amorphous Ti48Y26Nb20Ag6 oxide by ML-r²SCAN with HSE06's shift (remark: a learned potential made the glass; this method failed a lab check) → predicted optical band gap (Tauc) 4.08 eV
MoMn3AlAs4 in P21/m by ML-r²SCAN+rVV10 → Drude plasma frequency 2.36 eV
In(101)/ScB2(10−11) stack by ML-r²SCAN+rVV10 (remark: this method failed a lab check) → interface separation energy 1.82 J/m2
glassy ZrO2-SiO2-Al2O3-HfO2 (molar ratio 64.6:24:4.2:7.3) by ML-r²SCAN+rVV10 (remark: a learned potential made the glass) → mass density ρm 4.89 g/cm³
tetragonal CrCu2Hf in P4/mmm by ML-r²SCAN → Drude plasma frequency 3.87 eV
tetragonal MgNi9Zr2(2 1 0) slab in P4/mmm by ML-r²SCAN → γ_surf 2.26 J/m2
orthorhombic LiSbSr(1 0 1) slab in Pnma, from the bulk band edges by ML-HSE06 → ionization potential (IP) 3.05 eV
crystalline Ta3WN4 on amorphous HfSiO4 by ML-r²SCAN (remark: a learned potential made the glass; this method failed a lab check) → WF_eff 5.09 eV
cubic N3Y4 in Pm-3m by ML-r²SCAN → modulus of rigidity (G) 94 GPa
Ca2LaAl6 in P6/mmm by ML-r²SCAN → modulus of rigidity (G) 42.7 GPa
glassy Ta2O5-MgO-SiO2 (molar ratio 23.5:44.4:32.1) by ML-r²SCAN+rVV10 (remark: a learned potential made the glass) → energy of formation from the elements -3.02 eV atom⁻¹
I in Ag at 800 K by ML-r²SCAN → ΔG_seg (bulk → GB) -0.60 eV